# Predictions of a model fitted to DFT for real and hypothetical materials

Calculations on As migration by the vacancy mechanism in Ag3As (Pmmn) (path: the easiest) with ML-r²SCAN+rVV10 on a learned potential's paths yield a migration energy of 0.8 eV.
With ML-r²SCAN+rVV10 on a learned potential's paths, we obtain for sulfur diffusing interstitially in ScAlIn9S10 (P63mc, No. 186) (path: the easiest) a migration energy of 1.0 eV.
Calculations on strontium diffusing interstitially in Pd2Sr3 (P-3m1, No. 164) (path: the easiest) with ML-r²SCAN on a learned potential's paths yield a migration energy of 0.3 eV.
With ML-HSE06 on a learned potential's paths, we obtain for Zn migration by the vacancy mechanism in ZnAl2S4 (I-4) (charge: 2, path: the easiest) a migration energy of 1.1 eV.